Surrogate-model predictions for possibly hypothetical materials (not simulated directly)

Within ML-HSE06, CaMoIrO6 (P-31c) is found to have an estimated Eg of 1.10 eV.
LiVF3 (P-1) was studied in ML-HSE06, where its estimated Eg equals 3.87 eV.
Within ML-HSE06+D3, Ag2Al2Te3S (C2) is found to have an estimated Eg of 2.20 eV.
C3H3O2N4I (P-1) was studied in ML-HSE06, where its estimated Eg equals 3.17 eV.